Surrogate-model predictions

formula	method	remark	result
trigonal Ti₂O(01-11) on fcc Pd(100)	ML-predicted r2SCAN+rVV10	-	interface separation energy 4.5 J/m2
orthorhombic PtSi(100) on α-Ti₃AlC₂(0001)	ML-predicted r2SCAN+rVV10	-	interface separation energy 4.4 J/m2
orthorhombic IrGe(001) on cubic MgSe(100)	ML-predicted r2SCAN+rVV10	this method failed a lab check: work of separation	interface separation energy 0.7 J/m2
hcp Er(10-10) on cubic SrHg(100)	ML-predicted r2SCAN+rVV10	-	interface separation energy 1.9 J/m2
fluorite CaF₂(111) on rhombohedral InSe(0001)	ML-predicted r2SCAN+rVV10	-	interface separation energy 0.3 J/m2
Pm-3m LaAlO3(110) on P-3m1 La2O3(0001)	ML-predicted r2SCAN+rVV10	-	interface separation energy 1.6 J/m2
bcc W(100) on cubic BAs(100)	ML-predicted r2SCAN+rVV10	this method failed a lab check: work of separation	interface separation energy 4.3 J/m2
Os(0001) on AlF3(11−20) (rhombohedral trifluoride structure)	ML-predicted r2SCAN+rVV10	this method failed a lab check: a work of adhesion's change between two substrates	work of interfacial separation per unit area 0.4 J/m2
Pm-3m ScPd3(100) on P-3m1 AgScSe2(10-12)	ML-predicted r2SCAN+rVV10	this method failed a lab check: work of separation	interface separation energy 1.8 J/m2
orthorhombic PdSi(011) on tetragonal Nb₄N₅(100)	ML-predicted r2SCAN+rVV10	-	interface separation energy 1.9 J/m2
hexagonal Hf₅Ge₃(10-10) on hexagonal Be(10-10)	ML-predicted r2SCAN+rVV10	-	interface separation energy 3.6 J/m2
orthorhombic V₆Si₅(010) on orthorhombic Ca₂Ge(001)	ML-predicted r2SCAN+rVV10	this method failed a lab check: work of separation	interface separation energy 2.1 J/m2
body-centered tetragonal In(101) on orthorhombic SrNbO₃(010)	ML-predicted r2SCAN+rVV10	-	interface separation energy 1.1 J/m2
Pnma Ir2Si(001) on Pmn21 Cu2CdSiSe4(010)	ML-predicted r2SCAN+rVV10	this method failed a lab check: work of separation	interface separation energy 1.2 J/m2
Cmcm Pd3S(001) on Fm-3m ThP(100)	ML-predicted r2SCAN+rVV10	-	interface separation energy 2.5 J/m2
tetragonal CuGaS₂(101) on perovskite CaSnO₃(001)	ML-predicted r2SCAN+rVV10	-	interface separation energy 1.3 J/m2
Fe(110) on W5Si3(101) (W5Si3 structure)	ML-predicted r2SCAN+rVV10	this method has passed no lab check, and failed one on pairs that react	work of interfacial separation per unit area 4.6 J/m2
bcc K(100) on oP₁₀-CrB₄(101)	ML-predicted r2SCAN+rVV10	-	interface separation energy 1.3 J/m2
cubic V₃Sn(100) on tetragonal Sr₄As₂O(001)	ML-predicted r2SCAN+rVV10	this method failed a lab check: work of separation	interface separation energy 1.9 J/m2
tetragonal CoPt(001) on cubic DyH₂(110)	ML-predicted r2SCAN+rVV10	-	interface separation energy 2.8 J/m2
antifluorite Li₂O(111) on cubic GeTe(111)	ML-predicted r2SCAN+rVV10	-	interface separation energy 0.3 J/m2
P-3m1 CaMg2As2(10-11) on I-42d AgAlSe2(110)	ML-predicted r2SCAN+rVV10	-	interface separation energy 0.6 J/m2
hexagonal Pt₂B(0001) on hexagonal Na₃Sb(10-10)	ML-predicted r2SCAN+rVV10	this method failed a lab check: work of separation	interface separation energy 1.5 J/m2
tetragonal Mn₂Au(001) on rhombohedral YOF(0001)	ML-predicted r2SCAN+rVV10	this method failed a lab check: work of separation	interface separation energy 0.7 J/m2
P21/c As2Se3(010) on I4/mmm Ba2ZnN2(001)	ML-predicted r2SCAN+rVV10	-	interface separation energy 0.8 J/m2
CrB-type NiB(010) on tetragonal FePt(001)	ML-predicted r2SCAN+rVV10	-	interface separation energy 4.6 J/m2
Au(111)/ReB₂(11−20)	ML-predicted r2SCAN+rVV10	this method has passed no lab check, and failed one on pairs that react	work of interfacial separation per unit area 3.1 J/m2
cubic CrN(100) on rhombohedral CaCN₂(01-12)	ML-predicted r2SCAN+rVV10	-	interface separation energy 0.9 J/m2
monoclinic TiO(20-1) on cubic PbTe(100)	ML-predicted r2SCAN+rVV10	this method failed a lab check: work of separation	interface separation energy 1.2 J/m2
hexagonal MoSe₂(0001) on orthorhombic LaFeO₃(110)	ML-predicted r2SCAN+rVV10	-	interface separation energy 0.4 J/m2
fcc Al(100) on α-Pt₂Si(112)	ML-predicted r2SCAN+rVV10	-	interface separation energy 3 J/m2
R-3 MgPSe3(0001) on Fddd SrN6(001)	ML-predicted r2SCAN+rVV10	-	interface separation energy 0.2 J/m2